Estimated by a model fitted to DFT

ferroelectric orthorhombic hafnia, pair made of tantalum incorporated on the hafnium sublattice and an interstitial iron atom by ML-estimated HSE06 (remark: shallow levels aren't counted) -> transition level below conduction band (+5/+4) 5.2 eV
beta-Ga2O3 (C2/m), Fe on Ga's site next to Fe on Ga's site by ML-estimated HSE06 (remark: shallow levels aren't counted) -> transition level below conduction band (0/-1) 0.35 eV
zinc oxide, pair made of carbon incorporated on the zinc sublattice and niobium incorporated on the zinc sublattice by surrogate HSE06 (remark: shallow levels aren't counted) -> transition level below conduction band (+5/+4) 1.5 eV
cubic scandia (Ia3̄, #206), pair made of carbon incorporated on the oxygen sublattice and niobium incorporated on the scandium sublattice by surrogate HSE06 (remark: shallow levels aren't counted) -> transition level below conduction band (0/-1) 0.86 eV
aluminum nitride, pair made of strontium incorporated on the aluminum sublattice and the nitrogen vacancy by ML-estimated HSE06 (remark: shallow levels aren't counted) -> transition level below conduction band (+1/0) 3.73 eV
4H-silicon carbide, pair made of chlorine incorporated on the silicon sublattice and nitrogen incorporated on the carbon sublattice by ML-predicted HSE06 (remark: shallow levels aren't counted) -> transition level below conduction band (-1/-2) 0.03 eV
bixbyite indium(III) oxide, pair made of titanium incorporated on the indium sublattice and an interstitial cobalt atom by ML-estimated HSE06 (remark: shallow levels aren't counted) -> transition level below conduction band (+3/+2) 1.01 eV
anatase titanium dioxide, pair made of an oxygen antisite on the titanium site and sulfur incorporated on the oxygen sublattice by ML-estimated HSE06 (remark: shallow levels aren't counted) -> transition level below conduction band (+4/+2) 1.47 eV
α-aluminum oxide, pair made of iron incorporated on the aluminum sublattice and an interstitial hydrogen atom by estimated HSE06 (remark: shallow levels aren't counted) -> transition level below conduction band (+2/+1) 7.41 eV
A-type lanthana, pair made of arsenic incorporated on the lanthanum sublattice and nitrogen incorporated on the oxygen sublattice by ML-predicted HSE06 (remark: shallow levels aren't counted) -> transition level below conduction band (-3/-5) 0.55 eV
rutile germania, pair made of barium incorporated on the germanium sublattice and silicon incorporated on the germanium sublattice by estimated HSE06 (remark: shallow levels aren't counted) -> transition level below conduction band (0/-1) 2.3 eV
zinc-blende InP (F-43m), Sn on In's site next to interstitial C by ML-HSE06 (remark: shallow levels aren't counted) -> transition level below conduction band (0/-1) 0.07 eV
sinoite (disilicon dinitride oxide), pair made of carbon incorporated on the oxygen sublattice and phosphorus incorporated on the silicon sublattice by surrogate HSE06 (remark: shallow levels aren't counted) -> transition level below conduction band (+1/0) 4.9 eV